Machine-learning estimates, not calculations

We ran estimated r2SCAN+rVV10 on Li<sub>2</sub>AgSb (110) with a body-centered cubic W (100) overlayer (remark: this method failed a lab check: work of separation) and found that its work of separation per unit area is 2.44 J m-2.
We ran estimated r2SCAN+rVV10 on A15 W (100) with a NbSe<sub>2</sub> (0001) overlayer and found that its work of separation per unit area is 2.27 J m-2.
When Hf<sub>3</sub>Al<sub>3</sub>C<sub>5</sub> (0001) with a monoclinic MoO<sub>2</sub> (100) overlayer is calculated with estimated r2SCAN+rVV10, the work of separation per unit area is 2.93 J m-2.
When cubic C (111) with a Bi<sub>4</sub>Se<sub>3</sub> (0001) overlayer is calculated with estimated r2SCAN+rVV10 (remark: this method failed a lab check: work of separation), the work of separation per unit area is 1.75 J m-2.
We ran estimated r2SCAN+rVV10 on CuAu (101)/Mo<sub>2</sub>N (001) (remark: this method has passed no lab check, and failed one on pairs that react) and found that its interface separation energy is 2.79 J m-2.
We ran estimated r2SCAN+rVV10 on I4/mmm Ca2ZnN2(001) on P-4m2 AlInP2(001) [zincblende (100)] and found that its work of separation per unit area is 1.03 J m-2.
We ran estimated r2SCAN+rVV10 on LaZn<sub>5</sub> (10-10) with a CuAu (001) overlayer and found that its work of separation per unit area is 3.16 J m-2.
We ran estimated r2SCAN+rVV10 on Pm-3m RuAl(100) on Fd-3m ZrMo2(100) and found that its work of separation per unit area is 5.57 J m-2.
We ran estimated r2SCAN+rVV10 on Rb<sub>2</sub>SnCl<sub>6</sub> (110) with a BaGeF<sub>6</sub> (01-12) overlayer and found that its work of separation per unit area is 0.31 J m-2.
When HfN (100) with a Co<sub>2</sub>MnSi (110) overlayer is calculated with estimated r2SCAN+rVV10, the work of separation per unit area is 2.82 J m-2.
We ran estimated r2SCAN+rVV10 on WN (10-10) with a VTc (111) overlayer and found that its work of separation per unit area is 3.35 J m-2.
We ran estimated r2SCAN+rVV10 on F-43m InP(100) on P63/mmc SrCuAs(10-10) and found that its work of separation per unit area is 1.35 J m-2.